Surrogate-model predictions

I4/mcm Mo5Si3(101) on P63/mmc Hf(0001) by surrogate r2SCAN+rVV10 => work of separation per unit area 4.47 J/m²
MgF2 (101) deposited on Te2O5 (10-1) by surrogate r2SCAN+rVV10 => work of separation per unit area 1.13 J/m²
Nb2GaC (0001) deposited on AlF3 (01-12) by surrogate r2SCAN+rVV10 (remark: this method failed a lab check: work of separation) => work of separation per unit area 0.9 J/m²
YAg (110) deposited on Nb3Se4 (10-10) by surrogate r2SCAN+rVV10 => work of separation per unit area 1.96 J/m²
BP (111)B deposited on Bi2O2Se (112) by surrogate r2SCAN+rVV10 => work of separation per unit area 1.6 J/m²
NbGa3 (001) deposited on Fe3Si (110) by surrogate r2SCAN+rVV10 => work of separation per unit area 3.48 J/m²
Cr3C2 (100) deposited on Ti (10-11) by surrogate r2SCAN+rVV10 => work of separation per unit area 5.33 J/m²
Ca2SnO4 (010) deposited on Ba3V2O8 (0001) by surrogate r2SCAN+rVV10 => work of separation per unit area 0.9 J/m²
ZrTe (10-10) deposited on Ru2Si (100) by surrogate r2SCAN+rVV10 => work of separation per unit area 2.54 J/m²
TiAl3 (101) deposited on Cu2MgSiS4 (010) by surrogate r2SCAN+rVV10 (remark: this method failed a lab check: work of separation) => work of separation per unit area 1.46 J/m²
TaN (11−20) (ε-TaN structure) with a Pt (111) overlayer by surrogate r2SCAN+rVV10 (remark: this method has passed no lab check, and failed one on pairs that react) => interface separation energy 2.22 J/m²
Fd-3m LiGa(110) on Ama2 Sr2GeSe4(100) by surrogate r2SCAN+rVV10 (remark: this method failed a lab check: work of separation) => work of separation per unit area 0.76 J/m²
SiC (110) [F-43m] deposited on Ba3In2O6 (001) by surrogate r2SCAN+rVV10 => work of separation per unit area 1.59 J/m²
TmAu (100) deposited on Ca2Sn (100) by surrogate r2SCAN+rVV10 (remark: this method failed a lab check: work of separation) => work of separation per unit area 1.68 J/m²
Pd(111) on C(001) (diamond structure) by surrogate r2SCAN+rVV10 (remark: this method failed its lab check) => interface separation energy 3.75 J/m²
Cmcm BaPdS2(010) on P212121 BaSiO3(001) by surrogate r2SCAN+rVV10 => work of separation per unit area 0.81 J/m²
B-terminated Mo2B (001) (CuAl2 structure) with a Zr (0001) overlayer by surrogate r2SCAN+rVV10 (remark: this method has passed no lab check, and failed one on pairs that react) => interface separation energy 4.65 J/m²
Ti3AlN (110) deposited on Pd7Se2 (001) by surrogate r2SCAN+rVV10 => work of separation per unit area 4.26 J/m²
Bi2MgO6 (110) deposited on RuSi (110) by surrogate r2SCAN+rVV10 => work of separation per unit area 5.01 J/m²
P-3m1 La2O3(01-11) on I4/mmm XeF2(101) by surrogate r2SCAN+rVV10 => work of separation per unit area 0.54 J/m²
Ni3Sn4 (20-1) deposited on LaH2 (111) by surrogate r2SCAN+rVV10 => work of separation per unit area 1.82 J/m²
Ta5B6 (010) deposited on Cr (110) by surrogate r2SCAN+rVV10 => work of separation per unit area 5.53 J/m²
ZrRh3 (110) deposited on Al (110) by surrogate r2SCAN+rVV10 => work of separation per unit area 5.88 J/m²
Im-3m W(110) on Cmcm CaAg(001) by surrogate r2SCAN+rVV10 => work of separation per unit area 2.43 J/m²
Ag3Sn (100) deposited on ZnCl2 (110) by surrogate r2SCAN+rVV10 (remark: this method failed a lab check: work of separation) => work of separation per unit area 0.49 J/m²
Fm-3m Li2Te(111) on Fm-3m NaF(100) by surrogate r2SCAN+rVV10 => work of separation per unit area 0.39 J/m²
Pm-3m TiRe(111) on Pnma GeSe(001) by surrogate r2SCAN+rVV10 (remark: this method failed a lab check: work of separation) => work of separation per unit area 2.86 J/m²
Ni3P (110) deposited on Au (111) by surrogate r2SCAN+rVV10 => work of separation per unit area 2.17 J/m²
Pm-3n V3Sn(111) on Fm-3m Rb2PbCl6(111) by surrogate r2SCAN+rVV10 (remark: this method failed a lab check: work of separation) => work of separation per unit area 2.62 J/m²
CoSi2 (110) deposited on HfS3 (001) by surrogate r2SCAN+rVV10 (remark: this method failed a lab check: work of separation) => work of separation per unit area 1.25 J/m²
I41md NbP(103) on Fm-3m NaCl(100) by surrogate r2SCAN+rVV10 (remark: this method failed a lab check: work of separation) => work of separation per unit area 0.32 J/m²
Pm-3m MgAu(110) on P63/mmc Mg(10-10) by surrogate r2SCAN+rVV10 => work of separation per unit area 1.68 J/m²